Formula, Symmetry, System, Functional, Remark, Result
In4Ga4Pt15O5, P4/mmm, -, ML-DFT-r2SCAN, -, imaginary dielectric function ε2 (interband only) at 1 eV 29
Ba6Au5P, Immm, -, ML-DFT-r2SCAN, -, V/N 32 A^3/atom
Sc2Mg15Zn2, R-3m, -, ML-DFT-r2SCAN, -, plasmonic FOM (−Re ε/Im ε) at 633 nm 0.9
Sr5SnBr12, C2/m, -, ML-r2SCAN+rVV10 shifted to the HSE06 gap, -, absorption coefficient at 589 nm from direct transitions 0 per μm
La2CaAu3Ge4, P-4m2, -, ML-DFT-r2SCAN, -, dip reflectivity R_dip 49 %
Sc2Ga3Sn3, Amm2, -, ML-DFT-r2SCAN, -, total density of states (TDOS) at EF 0.40 per eV per atom
Rb3Br2Cl, P-3m1, -, ML-r2SCAN + SOC, -, r²SCAN bandgap including SOC 4.9 eV
amorphous Ga11In5Te84, -, -, ML-r2SCAN+rVV10, a learned potential made the glass, average coordination number Z 3
AlCr10GaSb6, P6_3/mcm, -, ML-DFT-r2SCAN, -, imaginary dielectric function ε2 (interband only) at 2 eV 18
YbGd2BiWO9, R3, -, ML-DFT-r2SCAN, -, formation energy per atom including spin-orbit coupling -2.9 eV atom⁻¹
trigonal DyH3, -, "(10-11) facet, from the bulk band edges", ML-DFT-r2SCAN, 4f levels left out, electron affinity (EA) 4.0 eV
Y2LaNi5, I4/mmm, -, ML-DFT-r2SCAN, -, imaginary dielectric function ε2 (interband only) at 0.5 eV 44
TaTlB2P4O16, Pna2_1, -, ML-DFT-HSE06, -, estimated minimum direct band gap 5.4 eV
Rb6OI4, R-3c, -, ML-r2SCAN+rVV10 shifted to the HSE06 gap, -, Abbe number 23
NbV2SnSeBr7, P2_1, -, ML-r2SCAN+rVV10, -, phonon zero-point energy EZP 25 meV per atom
Fr3KHg2H8, P-3m1, -, ML-r2SCAN shifted to the HSE06 gap, -, n(589 nm) 1.9